Surrogate-model predictions

Calculations on Fm-3m Pt(100) on P-4m2 InGaSb2(100) [zincblende (110)] with estimated r2SCAN+rVV10 (remark: this method failed a lab check: work of separation) yield an interfacial work of separation of 3.26 J/m^2.

Calculations on Fm-3m GeTe(111) on Fm-3m PbS(100) with estimated r2SCAN+rVV10 yield an interfacial work of separation of 0.36 J/m^2.

Calculations on P21/c Co2Al9(001) on Fm-3m KCl(100) with estimated r2SCAN+rVV10 (remark: this method failed a lab check: work of separation) yield an interfacial work of separation of 0.43 J/m^2.

With estimated r2SCAN+rVV10, we obtain for the Mg(0001) (P6_3/mmc)/ScB12(100) (Fm-3m) interface an interfacial work of separation of 2.47 J/m^2.

Calculations on the PtGe2(010) (Pnnm)/Pt(110) (Fm-3m) interface with estimated r2SCAN+rVV10 yield an interfacial work of separation of 3.5 J/m^2.

Calculations on P63/mmc Ru(10-10) on P63/mmc Pt2Si3(0001) with estimated r2SCAN+rVV10 yield an interfacial work of separation of 4.15 J/m^2.

Calculations on the Li(110)–HfN(110) interface with estimated r2SCAN+rVV10 (remark: this method has passed no lab check, and failed one on pairs that react) yield an interfacial work of separation of 2.42 J/m^2.

Calculations on the YSi2(001) (I4_1/amd)/PdHg(101) (P4/mmm) interface with estimated r2SCAN+rVV10 yield an interfacial work of separation of 2.22 J/m^2.

Calculations on the ZrTe(10-11) (P-6m2)/Li2Se(110) (Fm-3m) interface with estimated r2SCAN+rVV10 (remark: this method failed a lab check: work of separation) yield an interfacial work of separation of 0.81 J/m^2.

With estimated r2SCAN+rVV10, we obtain for the PaN(111) (Fm-3m)/Nb(100) (Im-3m) interface an interfacial work of separation of 3.78 J/m^2.

With estimated r2SCAN+rVV10, we obtain for the SrO(100) (Fm-3m)/CdS(100) (F-43m) interface an interfacial work of separation of 0.84 J/m^2.

Calculations on the C(100) (Fd-3m)/Ba2TiO4(10-1) (P2_1/c) interface with estimated r2SCAN+rVV10 yield an interfacial work of separation of 2.34 J/m^2.

With estimated r2SCAN+rVV10, we obtain for the Ni3Sn4(100) (C2/m)/AgBr(100) (Fm-3m) interface (remark: this method failed a lab check: work of separation) an interfacial work of separation of 1.48 J/m^2.

Calculations on the Cr3Si(100) (Pm-3n)/CoSn2(110) (I4/mcm) interface with estimated r2SCAN+rVV10 yield an interfacial work of separation of 3.07 J/m^2.

With estimated r2SCAN+rVV10, we obtain for the Al(111)–BaO-terminated BaTiO3(001) interface (remark: this method failed a lab check: a work of adhesion's change between two substrates) an interfacial work of separation of 0.57 J/m^2.

With estimated r2SCAN+rVV10, we obtain for the Nb2Se(001) (C2/m)/TiSi2(010) (Cmcm) interface an interfacial work of separation of 2.38 J/m^2.

Calculations on the InTe(100) (Fm-3m)/BaHfN2(001) (P4/nmm) interface with estimated r2SCAN+rVV10 (remark: this method failed a lab check: work of separation) yield an interfacial work of separation of 0.71 J/m^2.

With estimated r2SCAN+rVV10, we obtain for the MgCl2(0001) (P-3m1)/BeSe(110) (F-43m) interface an interfacial work of separation of 0.16 J/m^2.

Calculations on the Ba3P2O8(0001) (R-3m)/NaBiO3(0001) (R-3) interface with estimated r2SCAN+rVV10 yield an interfacial work of separation of 1.04 J/m^2.

With estimated r2SCAN+rVV10, we obtain for C2/m Zn2V2O7(111) on C2/c CaAl4O7(110) an interfacial work of separation of 1.78 J/m^2.

Calculations on the Co2MnSi(110) (Fm-3m)/BaMoO3(100) (Pm-3m) interface with estimated r2SCAN+rVV10 yield an interfacial work of separation of 2.11 J/m^2.

With estimated r2SCAN+rVV10, we obtain for the ZrN(100) (Fm-3m)/InTe(110) (Fm-3m) interface an interfacial work of separation of 1.34 J/m^2.

With estimated r2SCAN+rVV10, we obtain for the ZrO2(111) (Fm-3m)/Ge2As2Te5(0001) (P-3m1) interface an interfacial work of separation of 0.3 J/m^2.

With estimated r2SCAN+rVV10, we obtain for the Sn(101) (I4_1/amd)/HfIr3(111) (Pm-3m) interface an interfacial work of separation of 3.12 J/m^2.